Estimates, from a fitted model

# ML-estimated bulk modulus B [GPa]; ML-estimated coefficient of thermal conductivity [W/(cm K)]; ML-estimated formation enthalpy [eV atom⁻¹]; ML-estimated Debye θ [K]; ML-estimated melting temperature T_m [K]
vanadium digermanide | 130 0.102 -0.17 492 1442
Li3Dy2In3S9 | 52 0.0144 -1.46 277 1307
Zn3CoO4 | 150 0.087 -1.66 436 1875
NdCoBi5 | 60 0.080 -0.31 148 916
Fe0.85Co0.15 (space group No. 229) | 160 0.74 -0.03 446 1695
Ba2SrTl2(CuO4)2 | 110 0.0175 -1.75 321 1499
Rh3N | 260 0.220 0.12 398 1579
In3IrO | 110 0.106 -0.68 223 1251
SiSO | 24 0.069 -1.97 383 1182
AgBSe2 | 69 0.0103 -0.17 213 929
Nd4Ti(SeO)4 | 80 0.0154 -2.87 276 1838
KZr2S | 61 0.127 -0.99 282 1672
Mn3Ga2(TiO4)3 | 160 0.0290 -2.69 554 1704
PbBi0.98Sb0.02O2Br (space group I4/mmm) | 50 0.0075 -1.27 181 1045
NH4P4O6Cl | 18 0.0192 -1.40 292 461
MgNb6MoO19 | 140 0.0204 -2.73 477 1566
LiAlCu2 (space group Fm-3m) | 90 1.47 -0.19 364 1112
YSrZr3Ti4N11 | 190 0.0325 -1.70 615 2115
Mg2TiSe4 | 52 0.0114 -1.33 279 1326
K1.8Na0.2MgHf2O6 | 110 0.0246 -3.20 424 1959
Cd4Sn2Se7(SeH)2 | 28 0.0112 -0.45 166 904
Fe2.9322Co0.0598O4 | 190 0.067 -1.66 531 1640
Mg(N2Rh3)2 | 250 0.141 -0.08 370 1565
Al2S2Se0.75Te0.25 | 34 0.0192 -1.25 296 1476
CsCo3GeP7O19 | 54 0.0255 -2.16 418 1123
EuKP4Fe4 | 65 0.0436 -0.73 358 1479
Al12Hf | 80 0.357 -0.15 421 1076
PLi(IO4)2 | 36 0.0107 -1.18 291 729
HInCr4O8 (space group No. 216) | 210 0.0489 -2.16 559 2040
Na2Fe2Mo3O12 (space group No. 60) | 47 0.0220 -1.96 341 1175
Li0.04Na0.96IrO3 | 140 0.069 -1.22 390 1329
EuCo2Sb2 | 47 0.095 -0.53 227 1417